Neural-network predictions for real and hypothetical materials (not first-principles results).

monoclinic YB$_{3}$ (C2/m)
functional: ML-DFT (r2SCAN)
bulk modulus: 159 GPa

monoclinic Y$_{4}$Co$_{2}$In$_{5}$ (P2/m)
functional: ML-DFT (r2SCAN)
bulk modulus: 63 GPa

Nb2Te2O9 (Pmn21)
functional: ML-DFT (r2SCAN)
bulk modulus: 54 GPa

orthorhombic HgGa$_{2}$O$_{2}$Se$_{2}$ (Cccm)
functional: ML-r2SCAN+rVV10
bulk modulus: 54 GPa

orthorhombic W$_{15}$PtRu$_{48}$ (Fmm2)
functional: ML-DFT (r2SCAN)
bulk modulus: 333 GPa

tetragonal Tl$_{3}$Ta$_{3}$O$_{10}$ (I4$_{1}$/amd)
functional: ML-DFT (r2SCAN)
bulk modulus: 165 GPa

Sn2SeS (R3m)
functional: ML-r2SCAN+rVV10
bulk modulus: 30.1 GPa

rhombohedral Cu$_{3}$Y$_{4}$O$_{8}$ (R$\bar{3}$m)
functional: ML-DFT (r2SCAN)
bulk modulus: 123 GPa

monoclinic SnInNpO$_{6}$ (Pc)
functional: ML-r2SCAN+U
bulk modulus: 179 GPa

orthorhombic ScTa$_{3}$Ni$_{3}$B$_{10}$ (Pmma)
functional: ML-DFT (r2SCAN)
bulk modulus: 271 GPa

rhombohedral ScTiCu$_{2}$As$_{3}$ (R3m)
functional: ML-DFT (r2SCAN)
bulk modulus: 106 GPa

monoclinic RbSrFe$_{3}$O$_{6}$ (P2$_{1}$)
functional: ML-r2SCAN+U
bulk modulus: 54 GPa

orthorhombic Pt$_{4}$Au (Immm)
functional: ML-DFT (r2SCAN)
bulk modulus: 239 GPa

MnGaHg2Te (R3m)
functional: ML-r2SCAN+rVV10
bulk modulus: 37.2 GPa

tetragonal Y$_{2}$PdPt$_{2}$ (P4/mbm)
functional: ML-DFT (r2SCAN)
bulk modulus: 121 GPa

ZnY$_{2}$S$_{4}$ thiospinel
functional: ML-DFT (r2SCAN)
bulk modulus: 72 GPa

orthorhombic CaTeO$_{3}$ (Pnma)
functional: ML-r2SCAN+U
bulk modulus: 57 GPa

Zr3Al5 (P4/mmm)
functional: ML-DFT (r2SCAN)
bulk modulus: 108 GPa

rhombohedral Y$_{2}$Co$_{2}$Se$_{5}$ (R3m)
functional: ML-r2SCAN+rVV10
bulk modulus: 45.9 GPa

ZrTi2PdSe (I4/mcm)
functional: ML-DFT (r2SCAN)
bulk modulus: 130 GPa

triclinic RbClO$_{4}$ (P1)
functional: ML-DFT (r2SCAN)
bulk modulus: 15.3 GPa

monoclinic Ba$_{3}$CePu$_{2}$O$_{9}$ (P2$_{1}$/m)
functional: ML-DFT (r2SCAN)
bulk modulus: 111 GPa

rhombohedral Nb$_{2}$MoN$_{4}$ (R$\bar{3}$)
functional: ML-DFT-PBEsol
bulk modulus: 285 GPa

hexagonal Y$_{2}$InS (P6$_{3}$/mmc)
functional: ML-DFT (r2SCAN)
bulk modulus: 70 GPa

monoclinic Nd$_{2}$O$_{2}$(SO$_{4}$) (C2/c)
functional: ML-r2SCAN+rVV10
bulk modulus: 128 GPa

orthorhombic Os$_{2}$Rh (Cmcm)
functional: ML-r2SCAN+rVV10
bulk modulus: 367 GPa

orthorhombic Pd$_{2}$ZrTe$_{3}$ (Amm2)
functional: ML-DFT (r2SCAN)
bulk modulus: 43.6 GPa

tetragonal LiBeP (P4/nmm)
functional: ML-DFT (r2SCAN)
bulk modulus: 64 GPa

monoclinic Pt$_{3}$Zn$_{7}$ (C2/m)
functional: ML-DFT (r2SCAN)
bulk modulus: 156 GPa

monoclinic Ta$_{4}$NbTe$_{6}$MoO$_{6}$ (C2/m)
functional: ML-DFT (r2SCAN)
bulk modulus: 43.2 GPa

monoclinic Na$_{9}$CaHf$_{24}$N$_{36}$ (P2)
functional: ML-DFT (r2SCAN)
bulk modulus: 165 GPa

hexagonal Al$_{3}$Zn$_{6}$Ir$_{2}$Pt (P6$_{3}$/mmc)
functional: ML-DFT (r2SCAN)
bulk modulus: 149 GPa